Formula, Space group, Theory, Remark, Result
Mg2TaAl5, I4/mmm, ML-DFT (r2SCAN), -, free-carrier plasma frequency 4.7 eV
a-In0.39Zn0.37Ga0.24O1.32, -, ML-DFT (r2SCAN), a learned potential made the glass, static dielectric constant 14
amorphous Si42In13Te45, -, ML-r²SCAN with HSE06's shift, a learned potential made the glass; this method failed a lab check, estimated Tauc band gap 0.8 eV
tetragonal La2Nb3N, P4/nmm, ML-DFT (r2SCAN), -, formation energy per atom -0.5 eV atom⁻¹
Ti2Pd on ZnO(10-10), -, ML-r²SCAN with HSE06 band edges, this method failed a lab check, barrier height ΦBn -0.3 eV
bilayer SiTe3, -, ML-r²SCAN+rVV10, this method failed a lab check, separation energy per unit area 0.32 J/m2
Pm-3m YB6(110) on P63/mmc Tb(0001), -, ML-r²SCAN+rVV10, this method failed a lab check, work of separation per unit area 3.9 J/m2
a-La0.7Y0.3O1.29N0.14/GaN heterojunction, -, ML-r²SCAN with hybrid band edges, a learned potential made the glass; this method failed a lab check, conduction-band edge of La0.7Y0.3O1.29N0.14 above that of GaN 1.2 eV
CuSc on amorphous SiO2, -, ML-DFT (r2SCAN), a learned potential made the glass; this method failed a lab check, gate electrode EWF 3.4 eV
Mg5NiGe2, I4/mmm, ML-DFT (r2SCAN), -, estimated energy gap 0.0 eV
orthorhombic Ti2Pd3, Fddd, ML-DFT (r2SCAN), -, bulk modulus 168 GPa
bismuth in silver at 600 K, -, ML-DFT (r2SCAN), -, GB segregation free energy -0.3 eV